Estimates, from a fitted model

# ML-estimated electron work function [eV]; ML-estimated formation enthalpy [eV/atom]; ML-estimated melting temperature [K]; ML-estimated Debye characteristic temperature [K]
La1 O6 | 5.10 -1.20 730 269
La0.9Sr0.1B6 | 2.64 -0.53 2900 754
C1 Cr2 S13 Sb12 Se9 | 4.95 -0.28 800 191
Li0.2K1.8PdCl4 | 4.75 -1.64 740 194
Cs1 Rh2 Sb2 | 1.59 -0.56 1400 187
Dy0.94Tb0.06 | 3.19 -0.06 1600 178
Lu6 Mo3 Sb2 | 3.46 -0.51 1700 213
KCrTe2 | 4.16 -0.74 1200 213
La0.2Ca0.8B6 | 2.63 -0.44 2700 866
Ge2 Hf3 Sn1 | 4.20 -0.68 1900 295
Al4 Ge3 | 4.50 -0.08 870 376
MgPdO2 | 5.04 -1.82 1900 515
Ba0.6La0.4B6 | 2.58 -0.46 2800 795
Bi1 Cl1 Se1 | 5.16 -0.67 800 149
La0.47Ca0.53B6 | 2.78 -0.45 2700 903
MnTe3P | 4.93 -0.26 930 161
Ti2ZrC3 | 4.27 -0.98 3200 820
Ti0.8Ge0.2O2 | 5.66 -3.00 1800 676
Li1 Zn6 | 4.16 -0.15 810 369
I6 Na2 Te1 | 5.02 -0.70 690 121